Estimates for ideal, clean interfaces

a film of I$\bar{4}$2d AgGaS$_2$(101) on Fm$\bar{3}$m AgBr(100) was studied in estimated r2SCAN+rVV10, where its W$_{sep}$ equals 0.59 J m-2.

a film of Pm$\bar{3}$m Mg$_3$NF$_3$(100) on Fm$\bar{3}$m KH(100) was studied in estimated r2SCAN+rVV10, where its W$_{sep}$ equals 1.22 J m-2.

Within estimated r2SCAN+rVV10, a film of P$\bar{3}$m1 Ti$_2$O(0001) on C2/m Ni$_3$Sn$_4$(20$\bar{1}$) is found to have a W$_{sep}$ of 3.61 J m-2.

Within estimated r2SCAN+rVV10, a film of P6$_3$/mmc Ru(0001) on I4$_1$/amd Mo$_2$N(001) is found to have a W$_{sep}$ of 4.11 J m-2.

Within estimated r2SCAN+rVV10, a film of R$\bar{3}$m Bi$_3$Se$_4$(0001) on P6$_3$/mmc CuS(0001) is found to have a W$_{sep}$ of 0.57 J m-2.

a film of P4/mbm YB$_4$(001) on Pm$\bar{3}$m LaSn$_3$(100) was studied in estimated r2SCAN+rVV10, where its W$_{sep}$ equals 3.18 J m-2.

Within estimated r2SCAN+rVV10, a film of Fd$\bar{3}$m Pd$_{13}$Te$_3$(111) on I$\bar{4}$2d CuPN$_2$(100) (remark: this method failed a lab check: work of separation) is found to have a W$_{sep}$ of 2.82 J m-2.

Within estimated r2SCAN+rVV10, a film of R$\bar{3}$m Bi$_4$Se$_3$(0001) on I4/mmm Bi$_2$O$_2$Se(101) (remark: this method failed a lab check: work of separation) is found to have a W$_{sep}$ of 0.35 J m-2.

a film of P6/mmm SrAg$_5$(10$\bar{1}$0) on Pbcm PbO(100) was studied in estimated r2SCAN+rVV10 (remark: this method failed a lab check: work of separation), where its W$_{sep}$ equals 0.7 J m-2.

a film of P6/mmm LaZn$_5$(10$\bar{1}$0) on Fd$\bar{3}$m ZnRh$_2$O$_4$(100) was studied in estimated r2SCAN+rVV10 (remark: this method failed a lab check: work of separation), where its W$_{sep}$ equals 4.04 J m-2.

Within estimated r2SCAN+rVV10, RuAl(110)/Ca-terminated CaZrO$_3$(010) (orthorhombic perovskite structure) (remark: this method failed a lab check: a work of adhesion's change between two substrates) is found to have a W$_{sep}$ of 1.17 J m-2.

Within estimated r2SCAN+rVV10, a film of Fddd TiGe$_2$(111) on Pm$\bar{3}$m PrMg(100) is found to have a W$_{sep}$ of 2.5 J m-2.